# Surrogate-model predictions for real and hypothetical materials

* ScRh3Al2 (P42/mmc): ML-r2SCAN intrinsic resistivity at 300 K 7 μΩ·cm
* YSbSn (P-62m, hexagonal): ML-r2SCAN intrinsic resistivity at 300 K 40 μΩ·cm
* CrRh2 (Cmcm, orthorhombic): ML-r2SCAN intrinsic resistivity at 300 K 26 μΩ·cm
* MnAl4Se3S8 (Immm, orthorhombic): ML-r2SCAN intrinsic resistivity at 300 K 79 μΩ·cm
* CuSb2 (C2/m, monoclinic): ML-r2SCAN intrinsic resistivity at 300 K 20 μΩ·cm
* Cu4Ba (P6_3/mmc, hexagonal): ML-r2SCAN intrinsic resistivity at 300 K 20 μΩ·cm
* Sc6Te2As (Cmcm): ML-r2SCAN intrinsic resistivity at 300 K 114 μΩ·cm
* DyAl7GaCu2Ni6 (R3m, rhombohedral): ML-r2SCAN intrinsic resistivity at 300 K 11 μΩ·cm
* Sc4In5Cu3SiPd2 (P2/m): ML-PBEsol + SOC intrinsic resistivity at 300 K 37 μΩ·cm
* ScRh2Ge2 (I4/mmm): ML-r2SCAN intrinsic resistivity at 300 K 30 μΩ·cm
* LiAl3H (P4/nmm): ML-r2SCAN intrinsic resistivity at 300 K 8 μΩ·cm
* BaZn2Bi2 (P4/nmm): ML-PBEsol + SOC intrinsic resistivity at 300 K 32 μΩ·cm